Estimated by a model fitted to DFT

Formula  Space group  Case  Functional  Result
BeO  P63mc  Se_O + V_O complex, q = 0, wurtzite  estimated r2SCAN  rate-limiting migration barrier 5.06 eV
Al2O3  C2/m  vacancy-assisted Fe on Al sites (with V_Al) [-1], θ-phase  ML-predicted r2SCAN  migration energy 3.05 eV
SiO2  -  Te atom at an interstitial site, q = 0, α-quartz  ML-predicted HSE06  rate-limiting migration barrier 0.62 eV
rutile SnO2  -  interstitial As atoms in charge state +1  estimated r2SCAN  rate-limiting migration barrier 0.82 eV